monoclinic Y2Ir2Rh3 intermetallic (space group #12) by ML-r²SCAN => ωp 3.41 eV
orthorhombic Ca8Si11 (calcium silicide) (space group #44) by ML-r²SCAN => ωp 2.25 eV
Fe2MnPt (space group P4/mmm) by ML-r²SCAN => ωp 4.63 eV
cubic YSrCdGaO6 (space group #216) by ML-r²SCAN => ωp 2.34 eV
monoclinic Ca3AgGa3 intermetallic (space group #12) by ML-r²SCAN => ωp 3.14 eV
orthorhombic BaSrIn5Cu3Ir2 (space group #59) by ML-r²SCAN => ωp 3.79 eV
PtAg3Au4 (space group I4/mmm) by ML-r²SCAN => ωp 6.81 eV
monoclinic La2B3C2 (space group #10) by ML-r²SCAN => ωp 3.70 eV
tetragonal ScNi4Ge2 (scandium nickel germanide) (space group #136) by ML-r²SCAN => ωp 3.29 eV
monoclinic Ba8RhCuPd2 intermetallic (space group #10) by ML-r²SCAN => ωp 1.78 eV
triclinic Sc3ZrMn8 intermetallic (space group #1) by ML-r²SCAN => ωp 1.44 eV
tetragonal TeMnCu4In2 (space group #123) by ML-r²SCAN => ωp 4.45 eV